* RaGa<sub>2</sub>Te<sub>4</sub> (space group I422, no. 97): ML-HSE predicted energy band gap 1.26 eV
* Cd2RuCl6 (space group Pnnm): ML-HSE predicted energy band gap 2.82 eV